Q: What does ML-r2SCAN give for NaCaAlSi2O7 (Cmm2, #35)?
A: The ε_s is 7.2.

Task: estimate the ML-r²SCAN+U result for K3NaMn4Sn8O24 (P2_1, #4).
Answer: effective mass (holes) 9.2 mₑ